Estimates for ideal, clean interfaces

tetragonal Rb₂HgO₂(101) covered by α-Ta(100); ML-predicted r2SCAN+rVV10 (remark: this method failed a lab check: work of separation); work of interfacial separation 2.14 J/m^2